Values estimated by a neural network for known or invented materials (not calculations):

1. hexagonal CoTa6P2 in P-62m: ML-r2SCAN meta-GGA bandwidth of hyperbolic dispersion 0.000 eV
2. tetragonal NiMgSr in I4/mmm: ML-r2SCAN meta-GGA bandwidth of hyperbolic dispersion 0.000 eV